# Approximate values from a learned model for known or invented materials

When triclinic Cs2Al2(Te4O10)(TeO3)2 (P-1) is calculated with ML-r2SCAN meta-GGA, the hole mass is 3.8 m_e.
We ran ML-r2SCAN meta-GGA on trigonal RbKTcF6 (P-31c) and found that its hole mass is 48 m_e.